orthorhombic PdPtSe2 [Pmna], temperature: 300
functional: ML-r²SCAN
isotopically pure average lattice thermal conductivity at 300 K (r2SCAN, BTE): 21.5 W m-1 K-1

MgGaAgS [R3]
functional: ML-r2SCAN+D4
isotopically pure average lattice thermal conductivity at 300 K (r2SCAN, BTE): 1.23 W m-1 K-1

cubic BaHgS2 [Pa-3]
functional: ML-r2SCAN+rVV10
isotopically pure average lattice thermal conductivity at 300 K (r2SCAN, BTE): 1.00 W m-1 K-1

monoclinic In3Ga3Ge2S7 [C2]
functional: ML-r2SCAN+rVV10
isotopically pure average lattice thermal conductivity at 300 K (r2SCAN, BTE): 3.4 W m-1 K-1

triclinic C24H16N2 [P-1], calculated at 300 K
functional: ML-r2SCAN+rVV10
monoisotopic lattice thermal conductivity: 2.31 W m-1 K-1

tetragonal ordered Sr0.25Ca0.75Se0.5S0.5 [I4/mmm]
functional: ML-r2SCAN+rVV10
isotopically pure average lattice thermal conductivity at 300 K (r2SCAN, BTE): 10.0 W m-1 K-1

hexagonal TlPb2O2I [P6_3/mmc]
functional: ML-r2SCAN+rVV10
isotopically pure average lattice thermal conductivity at 300 K (r2SCAN, BTE): 1.24 W m-1 K-1

monoclinic Ba2ZnGe2O7 [C2/c]
functional: ML-r²SCAN
isotopically pure average lattice thermal conductivity at 300 K (r2SCAN, BTE): 2.50 W m-1 K-1

K2VGeTe3 [C2/c], temperature: 300
functional: ML-r2SCAN+rVV10
isotopically pure average lattice thermal conductivity at 300 K (r2SCAN, BTE): 0.49 W m-1 K-1

LiAl4AgTe7 [Immm]
functional: ML-r²SCAN
isotopically pure average lattice thermal conductivity at 300 K (r2SCAN, BTE): 1.03 W m-1 K-1

MgMn2ZnTe4O16 [P-1], at 300 K
functional: ML-r2SCAN+U
monoisotopic lattice thermal conductivity: 5.5 W m-1 K-1

monoclinic C11H10O4 [C2/m], temperature: 300
functional: ML-r²SCAN
isotopically pure average lattice thermal conductivity at 300 K (r2SCAN, BTE): 1.69 W m-1 K-1